Estimated by a model fitted to DFT

The $\mathrm{Cu_{Ga}}$–$\mathrm{Ca_{Ga}}$ complex in beta-Ga$_2$O$_3$ (C2/m) was studied in ML-HSE06, where its pairing energy for neutral pair from neutral constituents (energy released on pairing) equals 0.66 eV.
The $\mathrm{Y_{Ga}}$–$\mathrm{Mn_{Ga}}$ complex in wurtzite GaN was studied in estimated HSE06, where its pairing energy for neutral pair from neutral constituents (energy released on pairing) equals 0.24 eV.
The $\mathrm{Zr_{Hf}}$–$\mathrm{Ni_{Hf}}$ complex in baddeleyite-type HfO$_2$ was studied in ML-predicted HSE06, where its pairing energy for $\mathrm{Ni_{Hf}}^{×}$ + $\mathrm{Zr_{Hf}}^{×}$ ⇌ ($\mathrm{Ni_{Hf}}$-$\mathrm{Zr_{Hf}}$)$^{×}$ (energy released on pairing) equals 0.02 eV.
Mo on Al's site next to Te on O's site in θ-Al2O3 (C2/m) was studied in ML-HSE06, where its pairing energy for E$_F$ at the VBM (energy released on pairing) equals -2.34 eV.